# A fitted model's guesses for known or invented materials (not calculations)

Within ML-r²SCAN shifted to the HSE06 gap, Ca₂InO₃Cl in I4̄ is found to have an index of refraction at 589 nm for light polarized perpendicular to the c-axis of 1.8.
Within ML-r²SCAN shifted to the HSE06 gap + spin-orbit coupling, RbTlH₂Cl₄ in I422 is found to have an index of refraction at 589 nm for light polarized perpendicular to the c-axis of 1.8.
SrAl₂Te₄ in I4̄ was studied in ML-r²SCAN+rVV10 shifted to the HSE06 gap, where its index of refraction at 589 nm for light polarized perpendicular to the c-axis equals 2.8.
Within ML-r²SCAN shifted to the HSE06 gap, SrMnPF in P4/nmm is found to have an index of refraction at 589 nm for light polarized perpendicular to the c-axis of 3.2.